formula; symmetry; functional; bulk elastic modulus [GPa]
Al5 Pd1 Y3; P-62m; ML-r2SCAN; 88
La2 Mg1 Rh1 Sr1; P4/mmm; ML-r2SCAN; 37.6
CaHf5Al2In2Sn5; I4/mmm; ML-r2SCAN; 90
CaIr2GaP; P4/nmm; ML-r2SCAN; 162